Machine-learning estimates, not calculations

formula & method & remark & work of separation [J/m²] \\
\hline
I4/mmm HfH2(101) on Cmcm CaTi2O4(001) & ML-r2SCAN+rVV10 & - & 1.89 \\
Sb(0001) on W-ended WC(0001) (tungsten carbide structure) & ML-r2SCAN+rVV10 & this method has passed no lab check, and failed one on pairs that react & 1.91 \\
ErAs(100)/Nb$_3$B$_4$(001) stack & ML-r2SCAN+rVV10 & - & 2.45 \\
orthorhombic perovskite BaTiO$_3$(100)/t-HfO$_2$(001) stack & ML-r2SCAN+rVV10 & - & 1.65 \\
P63/mmc Ti2AlC(0001) on Fm-3m ScSe(100) & ML-r2SCAN+rVV10 & - & 2.51 \\
TiRu(100)/TiPtSn(100) stack & ML-r2SCAN+rVV10 & this method failed a lab check: work of separation & 3.4 \\
I4/mcm Zr2Ni(110) on Pm-3m VIr3(111) & ML-r2SCAN+rVV10 & - & 5.09 \\
Ti$_8$C$_5$(0001)/Pt$_2$Si$_3$(0001) stack & ML-r2SCAN+rVV10 & - & 4.3 \\
RaF$_2$(111)/YOF(0001) stack & ML-r2SCAN+rVV10 & - & 1.03 \\
In(110)/LaS(100) stack & ML-r2SCAN+rVV10 & - & 1.12 \\
ZrB$_{12}$(111)/MoSi$_2$(110) stack & ML-r2SCAN+rVV10 & - & 4.03 \\
PbTe(110)/NaCl(100) stack & ML-r2SCAN+rVV10 & - & 0.28 \\
P63/mmc Zr2InN(0001) on Pm-3m PrMg(100) & ML-r2SCAN+rVV10 & - & 2.27 \\
Y$_2$C$_3$(100)/NiB(010) stack & ML-r2SCAN+rVV10 & - & 1.98 \\
Rb$_2$PtS$_2$(001)/Ca$_2$Si(100) stack & ML-r2SCAN+rVV10 & - & 0.73 \\
Fm-3m Ir(110) on P21/c LaTaO4(100) & ML-r2SCAN+rVV10 & this method failed a lab check: work of separation & 2.11 \\
P63/mmc Co(0001) on R-3m As(0001) & ML-r2SCAN+rVV10 & - & 1.56 \\
Zr$_2$Ni(101)/KLaO$_2$(10-14) stack & ML-r2SCAN+rVV10 & this method failed a lab check: work of separation & 1.19 \\
Ni$_3$N(11-21)/BaCl$_2$(001) stack & ML-r2SCAN+rVV10 & this method failed a lab check: work of separation & 0.73 \\
film of Ti(0001) on B-terminated CuAl2-structured Mo$_2$B(001) & ML-r2SCAN+rVV10 & this method has passed no lab check, and failed one on pairs that react & 5.47 \\
Rh(100)/ZnO(10-10) stack & ML-r2SCAN+rVV10 & this method failed a lab check: work of separation & 2.24 \\
film of Ce(111) on rock salt-structured NaF(110) & ML-r2SCAN+rVV10 & this method failed a lab check: a work of adhesion's change between two substrates & 0.88 \\
Ti$_4$O$_5$(101)/YF$_3$(101) stack & ML-r2SCAN+rVV10 & this method failed a lab check: work of separation & 1.43 \\
CaAg(010)/Ti$_2$InN(0001) stack & ML-r2SCAN+rVV10 & - & 2.13 \\
F-43m NiMnSb(111) on P63/mmc Nb2GaC(0001) & ML-r2SCAN+rVV10 & - & 3.75 \\
Fe$_3$C(010)/TaB$_2$(0001) stack & ML-r2SCAN+rVV10 & - & 5.05 \\
SrGa$_4$(103)/ScSe(100) stack & ML-r2SCAN+rVV10 & - & 0.93 \\
film of Pt(001) on lithiophosphate-structured Li$_3$PO$_4$(110) & ML-r2SCAN+rVV10 & this method failed a lab check: a work of adhesion's change between two substrates & 0.65 \\
LaMg$_3$(110)/MgTe$_2$O$_5$(001) stack & ML-r2SCAN+rVV10 & this method failed a lab check: work of separation & 3.63 \\
film of Tl(0001) on CrB-structured VB(111) & ML-r2SCAN+rVV10 & this method has passed no lab check, and failed one on pairs that react & 1.6 \\
ZrTe(10-10)/Bi$_2$OS$_2$(001) stack & ML-r2SCAN+rVV10 & this method failed a lab check: work of separation & 0.37 \\
Cmcm LaRh(010) on Pnma CaSnO3(010) & ML-r2SCAN+rVV10 & this method failed a lab check: work of separation & 3.24 \\